These calculated values have been blurred a little, so none is exact

Within approximate HSE, Al on Ga's site next to N on O's site in β-Ga2O3 in C2/m is found to have an association energy (n-type limit, EF = Ec, positive = bound) of 0.2 eV.
Within approximate HSE, a defect pair of a lanthanum atom occupying a hafnium lattice site and a silicon atom occupying a hafnium lattice site (La_Hf–Si_Hf) in orthorhombic hafnium oxide (HfO2) in Pca21, orthorhombic (remark: some electrons of La_Hf–Si_Hf(-3) may be the host's own) is found to have an association energy ((La_Hf–Si_Hf)[-3] formed from La_Hf[-1] + Si_Hf[-2], positive = bound) of -0.18 eV.
Within approximate HSE, a defect pair of a niobium atom occupying a titanium lattice site and interstitial hydrogen (Nb_Ti–H_i) in tetragonal SrTiO3 in I4/mcm, tetragonal (remark: sensitive to the host's soft mode; the perfect host can distort, which the reference lacks) is found to have an association energy (n-type limit, EF = Ec, positive = bound) of -0.4 eV.
Within approximate HSE, Ge on Si's site next to Sn on Si's site in α-quartz SiO2 in P3221 is found to have an association energy ((Ge_Si–Sn_Si)[-1] formed from Ge_Si[0] + Sn_Si[-1], positive = bound) of -0.32 eV.
C on N's site next to a vacancy of N in h-BN in P63/mmc was studied in approximate HSE, where its association energy ((C_N–V_N)[+1] formed from C_N[0] + V_N[+1], positive = bound) equals 0.07 eV.
Within approximate HSE, a defect pair of a boron atom occupying a gallium lattice site and a nitrogen interstitial (B_Ga–N_i) in wurtzite GaN is found to have an association energy (n-type limit, EF = Ec, positive = bound) of 1.93 eV.
Within approximate HSE, a defect pair of a boron atom occupying a gallium lattice site and a zinc atom occupying a gallium lattice site (B_Ga–Zn_Ga) in cubic GaAs is found to have an association energy (neutral defects, positive = bound) of 0.2 eV.
A defect pair of a magnesium atom occupying an aluminum lattice site and a silicon atom occupying an aluminum lattice site (Mg_Al–Si_Al) in theta-Al2O3 was studied in approximate HSE, where its association energy ((Mg_Al–Si_Al)[-2] formed from Mg_Al[-1] + Si_Al[-1], positive = bound) equals 0.05 eV.
Within approximate HSE, a defect pair of a carbon atom occupying an oxygen lattice site and interstitial hydrogen (C_O–H_i) in monoclinic ordered Hf0.5Zr0.5O2 in Pc, monoclinic (long-range-ordered alloy) is found to have an association energy (n-type limit, EF = Ec, positive = bound) of -0.13 eV.
Within approximate HSE, a defect pair of a niobium atom occupying a tungsten lattice site and an oxygen atom occupying a selenium lattice site (Nb_W–O_Se) in 2H-WSe2 in P63/mmc, hexagonal is found to have an association energy ((Nb_W–O_Se)[0] formed from Nb_W[-1] + O_Se[0] + h⁺, positive = bound) of 0.23 eV.
Within approximate HSE, interstitial H next to interstitial H in 4H-SiC in P63mc is found to have an association energy (neutral defects, positive = bound) of 2.72 eV.
Within approximate HSE, a defect pair of a substitutional silicon atom and a substitutional tin atom (Si_C–Sn_C) in cubic C in Fd-3m, cubic (remark: Si_C–Sn_C(-2) may not be converged) is found to have an association energy ((Si_C–Sn_C)[-2] formed from Si_C[0] + Sn_C[0] + 2 e⁻, positive = bound) of -1.97 eV.